Estimated by a model fitted to DFT

| Crystal | Method | Remark | Work of separation W_sep [J/m^2] |
|---|---|---|---|
| Fm-3m Ir(100) on Fm-3m K2SnCl6(100) | ML-predicted r²SCAN+rVV10 | this method failed a lab check: work of separation | 0.53 |
| LuIr2(110)/TiAl3(112) stack | ML-predicted r²SCAN+rVV10 | - | 4.36 |
| Mo2B(101) (CuAl2 structure)/La(111) interface | ML-predicted r²SCAN+rVV10 | this method has passed no lab check, and failed one on pairs that react | 3.21 |
| P-62m TaN(11-20) on Cmce Ba2PdF6(100) | ML-predicted r²SCAN+rVV10 | this method failed a lab check: work of separation | 1.05 |
| CaCO3(0001)/OsP2(010) stack | ML-predicted r²SCAN+rVV10 | - | 0.87 |
| BaHI(001)/BaSe(100) stack | ML-predicted r²SCAN+rVV10 | - | 0.34 |
| LaAlO3(10−10) (rhombohedral perovskite structure)/Al(111) interface | ML-predicted r²SCAN+rVV10 | this method failed a lab check: a work of adhesion's change between two substrates | 1.05 |
| TaS2(0001)/CrB4(100) stack | ML-predicted r²SCAN+rVV10 | - | 2.69 |